To the reader: each result here is what a machine-learned model estimates the named functional would give, not a calculation or measurement. Some random noise has been added.

Our ML-HSE06 estimate of the neutral complex binding energy for a pair of adjacent defects in Ge (Fd-3m) comprising Na on a host lattice site and the Co_i defect is 1.9 eV.
The ML-HSE06 data give the binding energy (separated minus paired, all defects neutral) for Cd occupying one Si site directly beside interstitial Sc in silicon as 2.0 eV.
ML-HSE06 predicts the incremental interstitial binding energy for a vacancy whose nearest neighbours include four C in Ge after capturing an extra Li atom between lattice sites (remark: all defects neutral) to be 2.39 eV.
Next is Co at an interstitial site and an interstitial Ag atom on neighbouring sites in Ge (Fd-3m), where ML-HSE06 puts the pair binding energy (energy of the isolated neutral defects minus that of the neutral pair) at 1.0 eV.
Note on the 1NN complex of Fe at an interstitial site with one Cl atom in place of a host Si atom in Si (Fd-3m): neutral binding energy (referenced to the two isolated neutral defects, positive if pairing is favoured) with ML-HSE06 is 2.31 eV.
